These calculated values have been blurred a little, so none is exact.

Modelling Al in Cu at 850 K with approximate DFT (r2SCAN), one finds that the grain boundary segregation energy for the lowest-energy site is about -0.38 eV.
Modelling Pm-3m CsCl(100) on P-4m2 InGaSb2(001) [zincblende (100)] with approximate r²SCAN+rVV10 with HSE06 band edges, one finds that the band offset VBM(CsCl) − VBM(InGaSb2) is about -4.19 eV.
For reference, the approximate DFT (r2SCAN) band offset VBM(Si0.5Ge0.5) − VBM(Si) for the Si0.5Ge0.5/Si(111) heterointerface (remark: the alloy is an ordered stand-in) is about 0.5 eV.
Estimated band offset VBM(β-Al0.5In0.25Ga1.25O3) − VBM(β-Ga2O3) for β-Al0.5In0.25Ga1.25O3/β-Ga2O3 on β-Al0.5In0.25Ga1.25O3(010) (remark: this method failed a lab check: barrier for holes) (approximate dielectric-dependent hybrid+SOC): about 0.19 eV.
For the maximum E_saddle among steps that move the dopant for Mn migration by the vacancy mechanism in Ag (Fm-3m, fcc, on Ag's site, paired with a vacancy of Ag), the approximate DFT (r2SCAN) value is 0.91 eV.
For the migration energy (Em) for three-dimensional transport of Cl migration by the interstitial mechanism in MgO (Fm-3m, rock-salt, charge -1), approximate DFT (r2SCAN) yields 1.50 eV.
Approximate r²SCAN+rVV10 with HSE06 band edges puts the band offset VBM(PbF2) − VBM(Ba2ZnAs2) for PbF2(111) on a Ba2ZnAs2(010) substrate at -3.21 eV.
